Estimates from a network trained on simulations for real and hypothetical materials.

Task: estimate the ML-HSE06 hybrid DFT result for CeN₄Zr₂ (C2/m, No. 12).
Answer: ion-clamped dielectric constant 9.3

Task: estimate the ML-PBE0 result for Ba₃O₇Zr₂ (P1̄, No. 2).
Answer: ion-clamped dielectric constant 3.93

Task: estimate the ML-r2SCAN meta-GGA result for Sn₄(CO₃)Br₆·H₂O (P2₁/m, No. 11).
Answer: r2SCAN-calculated ε_inf 4.63

Q: What does ML-r2SCAN and r2SCAN+rVV10 give for PaCl5 (C2/c)?
A: The ion-clamped dielectric constant is 3.33.

Task: estimate the ML-HSE06 hybrid DFT result for H₅MnRb₃ (I4/mcm, No. 140).
Answer: ion-clamped dielectric constant 2.82

Q: What does ML-HSEsol give for Ag₃C₂I₂Li₃S₂ (R3m, No. 160)?
A: The ion-clamped dielectric constant is 4.82.

Task: estimate the ML-r2SCAN meta-GGA result for Tl2SnSb2O6 (P-3).
Answer: r2SCAN-calculated ε_inf 4.66

Task: estimate the ML-r2SCAN meta-GGA result for Sc₂SrTe₄ (Pnma, No. 62).
Answer: ion-clamped dielectric constant 9.4

Task: estimate the ML-r2SCAN and r2SCAN+rVV10 result for AuCl₃Cs (I4/mmm, No. 139).
Answer: ion-clamped dielectric constant 9.4

Task: estimate the ML-r2SCAN meta-GGA result for Ca2CdS3 (P-3m1).
Answer: ion-clamped dielectric constant 5.34

Q: What does ML-HSE06 hybrid DFT give for BiO₄Sc (Pca2₁, No. 29)?
A: The ion-clamped dielectric constant is 4.86.

Task: estimate the ML-r2SCAN and HSE06 result for F₆InScZn (P312, No. 149).
Answer: ion-clamped dielectric constant 2.44

Q: What does ML-r2SCAN and HSE06 give for Ba₄FeNbO₈ (P2₁/c, No. 14)?
A: The ion-clamped dielectric constant is 4.08.

Task: estimate the ML-HSE06 hybrid DFT result for F₃₂Ge₇TcTi₃W (Cm, No. 8).
Answer: ion-clamped dielectric constant 2.61

Q: What does ML-HSE06 hybrid DFT give for CdHI (P4/nmm)?
A: The ion-clamped dielectric constant is 4.87.

Q: What does ML-r2SCAN meta-GGA give for Mg2SiO4 (P1)?
A: The ion-clamped dielectric constant is 2.51.

Q: What does ML-r2SCAN+U and HSE06 give for F₄MgSr (Cmc2₁, No. 36)?
A: The ion-clamped dielectric constant is 2.05.

Task: estimate the ML-r2SCAN meta-GGA result for Mg2HgS3 (Imm2).
Answer: r2SCAN-calculated ε_inf 4.86

Q: What does ML-r2SCAN meta-GGA give for AlGaO₅Ti (P6̄m2, No. 187)?
A: The r2SCAN-calculated ε_inf is 4.25.

Q: What does ML-r2SCAN+U and HSE06 give for O₈Pr₃Si₂ (P2₁/c, No. 14)?
A: The ion-clamped dielectric constant is 3.60.

Task: estimate the ML-r2SCAN meta-GGA result for Cs3AlTi2O7 (C2/c).
Answer: ion-clamped dielectric constant 3.01

Task: estimate the ML-r2SCAN+U and HSE06 result for Li₂Mn₃O₁₄Ti₄ (P1̄, No. 2).
Answer: ion-clamped dielectric constant 5.01

Task: estimate the ML-HSE06 hybrid DFT result for Ca₃F₈Sr (Pm3̄m, No. 221).
Answer: ion-clamped dielectric constant 2.15

Task: estimate the ML-r2SCAN and HSE06 result for Ba₂Cu₂S₅Zr (C2/m, No. 12).
Answer: ion-clamped dielectric constant 6.76

Task: estimate the ML-r2SCAN meta-GGA result for Ca₂SnSrTe₄ (P4/mmm, No. 123).
Answer: r2SCAN-calculated ε_inf 10.8

Task: estimate the ML-HSE06 hybrid DFT result for F₆SiTl₂ (P6₃mc, No. 186).
Answer: ion-clamped dielectric constant 2.62

Task: estimate the ML-r2SCAN meta-GGA result for FNb₃Se₇ (Cm, No. 8).
Answer: ion-clamped dielectric constant 10.2

Task: estimate the ML-r2SCAN meta-GGA result for MgOsSe₄ (Pna2₁, No. 33).
Answer: r2SCAN-calculated ε_inf 13.6

Task: estimate the ML-r2SCANh result for CGe (Pa3̄, No. 205).
Answer: ion-clamped dielectric constant 8.00

Task: estimate the ML-r2SCAN meta-GGA result for BaO₅PdY₂ (P4/mbm, No. 127).
Answer: r2SCAN-calculated ε_inf 5.06

Task: estimate the ML-HSE06 hybrid DFT result for AgNbRb₂Se₄ (Fddd, No. 70).
Answer: ion-clamped dielectric constant 4.41

Task: estimate the ML-r2SCAN meta-GGA result for As₂Ga₃LiSe₂ (P4̄m2, No. 115).
Answer: r2SCAN-calculated ε_inf 8.0